Estimated by a model fitted to DFT

Task: estimate the surrogate r²SCAN+rVV10 result for I4/mmm TiAl3(112) on Fm-3m Au(111).
Answer: work of separation (WoS) 2.9 J m⁻²

Q: What does surrogate r²SCAN+rVV10 give for Pm-3m NbRh3(100) on I41/amd BaCu2O2(001) (remark: this method failed a lab check: work of separation)?
A: The work of separation (WoS) is 2.7 J m⁻².

Q: What does surrogate r²SCAN+rVV10 give for P63/mmc Ti2AlN(0001) on C2/m Zn2V2O7(111) (remark: this method failed a lab check: work of separation)?
A: The work of separation (WoS) is 5.1 J m⁻².

Task: estimate the surrogate r²SCAN+rVV10 result for orthorhombic PdSi(011) on TaN(11-20) (P-6m2).
Answer: work of separation (WoS) 2.9 J m⁻²

Q: What does surrogate r²SCAN+rVV10 give for P63/mmc Tc(10-11) on I-42m Zr3GeO8(001) (remark: this method failed a lab check: work of separation)?
A: The work of separation (WoS) is 2.1 J m⁻².

Task: estimate the surrogate r²SCAN+rVV10 result for Fd-3m ZnGa2O4(100) on P-4m2 InGaAs2(001) [zincblende (100)].
Answer: work of separation (WoS) 1.5 J m⁻²

Q: What does surrogate r²SCAN+rVV10 give for monoclinic Pt$_{5}$Se$_{4}$(001) on cubic LaH$_{2}$(110)?
A: The work of separation (WoS) is 1.8 J m⁻².

Task: estimate the surrogate r²SCAN+rVV10 result for rhombohedral As(0001) on tetragonal ZnF$_{2}$(101) (remark: this method failed a lab check: work of separation).
Answer: work of separation (WoS) 0.4 J m⁻²

Q: What does surrogate r²SCAN+rVV10 give for cubic DyH$_{2}$(110) on tetragonal GeO$_{2}$(110) (remark: this method failed a lab check: work of separation)?
A: The work of separation (WoS) is 2 J m⁻².

Q: What does surrogate r²SCAN+rVV10 give for cubic Nb$_{3}$Au(110) on tetragonal BaMoO$_{4}$(101) (remark: this method failed a lab check: work of separation)?
A: The work of separation (WoS) is 1.4 J m⁻².

Q: What does surrogate r²SCAN+rVV10 give for trigonal ZrTe$_{2}$(0001) on orthorhombic ZrPtGe(101)?
A: The work of separation (WoS) is 1 J m⁻².

Task: estimate the surrogate r²SCAN+rVV10 result for tetragonal TaNi$_{2}$(110) on hexagonal Hf$_{5}$Ge$_{3}$(10-11).
Answer: work of separation (WoS) 3.7 J m⁻²

Q: What does surrogate r²SCAN+rVV10 give for cubic TiRe(110) on rhombohedral B$_{6}$As(10-11) (remark: this method failed a lab check: work of separation)?
A: The work of separation (WoS) is 5 J m⁻².

Task: estimate the surrogate r²SCAN+rVV10 result for I41/amd YSi2(001) on I4/mmm ZrH2(101).
Answer: work of separation (WoS) 2.2 J m⁻²

Task: estimate the surrogate r²SCAN+rVV10 result for orthorhombic V$_{6}$Si$_{5}$(110) on TaN(11-20) (P-62m).
Answer: work of separation (WoS) 3.1 J m⁻²

Task: estimate the surrogate r²SCAN+rVV10 result for cubic Be$_{2}$C(111) on monoclinic ScTaO$_{4}$(010).
Answer: work of separation (WoS) 1.1 J m⁻²